{"formula": "Pb2CuUS5", "sg": "Cmc21", "xc": "ML-DFT (r2SCAN)", "electron effective mass m* [mₑ]": 11}
{"formula": "O4PuYb", "sg": "R-3m", "xc": "ML-DFT (r2SCAN)", "electron effective mass m* [mₑ]": 9}
{"formula": "Pt3S20Ti5Zr2", "sg": "P2/m", "xc": "ML-r2SCAN+rVV10", "electron effective mass m* [mₑ]": 0.8}
{"formula": "Ti12GeW2O32", "sg": "Fmmm", "xc": "ML-r2SCAN+rVV10", "electron effective mass m* [mₑ]": 1.2}